| formula | theory | unrelaxed work of separation W<sub>sep</sub> [J/m2] |
|---|---|---|
| monolayer HfSe<sub>2</sub> in contact with RhTe<sub>2</sub> | ML-r2SCAN+rVV10 | 0.28 |
| monolayer HfS<sub>2</sub> in contact with Hf(10-10) | ML-r2SCAN+rVV10 | 2.74 |
| monolayer PbI<sub>2</sub> in contact with Ta(110) | ML-r2SCAN+rVV10 | 2.30 |
| monolayer phosphorene in contact with Ir(100) | ML-r2SCAN+rVV10 | 4.62 |
| monolayer WSSe (Se side down) in contact with Cu(100) | ML-r2SCAN+rVV10 | 0.83 |
| monolayer PbI<sub>2</sub> in contact with Pd(100) | ML-r2SCAN+rVV10 | 1.61 |
| monolayer phosphorene on Sn(101) | ML-r2SCAN+rVV10 | 0.45 |
| monolayer ZrSe<sub>3</sub> in contact with NiSi<sub>2</sub>(110) | ML-r2SCAN+rVV10 | 0.72 |
| monolayer PtS<sub>2</sub> in contact with Pd(111) | ML-r2SCAN+rVV10 | 1.75 |
| monolayer SnO on NiSi2(111) | ML-r2SCAN+rVV10 | 0.86 |
| monolayer ZrSe<sub>3</sub> in contact with As(0001) | ML-r2SCAN+rVV10 | 0.35 |
| monolayer GeS on 1T-TaS2 | ML-r2SCAN+rVV10 | 0.33 |
| monolayer Bi<sub>2</sub>Se<sub>3</sub> in contact with HfSiS | ML-r2SCAN+rVV10 | 0.30 |
| monolayer ZrSe<sub>3</sub> in contact with Tl(10-10) | ML-r2SCAN+rVV10 | 0.79 |
| monolayer SnO in contact with Nb(110) | ML-r2SCAN+rVV10 | 1.57 |
| monolayer PdS<sub>2</sub> in contact with Sb(01-12) | ML-r2SCAN+rVV10 | 0.36 |
| monolayer GaS in contact with Pt(110) | ML-r2SCAN+rVV10 | 1.27 |
| monolayer MoSe2 on W(100) | ML-r2SCAN+rVV10 | 2.07 |
| monolayer Bi2Se3 on Nb(100) | ML-r2SCAN+rVV10 | 5.60 |
| monolayer α-In<sub>2</sub>Se<sub>3</sub> (tetrahedral In down) in contact with Mo(110) | ML-r2SCAN+rVV10 | 5.17 |
| monolayer WSi<sub>2</sub>N<sub>4</sub> in contact with Au(110) | ML-r2SCAN+rVV10 | 0.51 |
| monolayer antimonene in contact with Sn(100) | ML-r2SCAN+rVV10 | 0.44 |
| monolayer WSSe (S side down) on Pd(100) | ML-r2SCAN+rVV10 | 1.50 |
| monolayer GaSe in contact with ZrTe<sub>2</sub> | ML-r2SCAN+rVV10 | 0.24 |